Surrogate-model predictions

[estimated r²SCAN+rVV10] PtAl (110) [P213] on top of Ta3Al2C (110) [P4132]: work of separation = 4.52 J/m²
[estimated r²SCAN+rVV10] ScB12 (111) [Fm-3m] on top of Co2FeSi (111) [Fm-3m]: work of separation = 5.62 J/m²
[estimated r²SCAN+rVV10] MgRh2O4 (110) [Fd-3m] on top of SrZrO3 (001) [Pnma]: work of separation = 2.88 J/m²
[estimated r²SCAN+rVV10] NiAl(110) on Si2N2O(110) (sinoite structure) (remark: this method failed its lab check): work of separation = 1.65 J/m²
[estimated r²SCAN+rVV10] Zr2Ni (110) [I4/mcm] on top of PtTe (0001) [R-3m]: work of separation = 2.4 J/m²
[estimated r²SCAN+rVV10] MoP (10-11) [P-6m2] on top of CaO2 (001) [I4/mmm] (remark: this method failed a lab check: work of separation): work of separation = 4.35 J/m²
[estimated r²SCAN+rVV10] Cu3Au (110) [Pm-3m] on top of FePt (100) [P4/mmm]: work of separation = 4.26 J/m²
[estimated r²SCAN+rVV10] AlF3 (0001) [R-3c] on top of Na3P (0001) [P63/mmc]: work of separation = 1.64 J/m²
[estimated r²SCAN+rVV10] Fm-3m Pt(110) on P63/mmc Sr(10-11): work of separation = 3.56 J/m²
[estimated r²SCAN+rVV10] Ta2Te3 (20-1) [C2/m] on top of Ge (111) [Fd-3m] (remark: this method failed a lab check: work of separation): work of separation = 0.65 J/m²
[estimated r²SCAN+rVV10] Sc2C (01-11) [P-3m1] on top of SrHg (100) [Pm-3m]: work of separation = 1.51 J/m²
[estimated r²SCAN+rVV10] ScSi (010) [Cmcm] on top of CoPt (100) [P4/mmm]: work of separation = 4.31 J/m²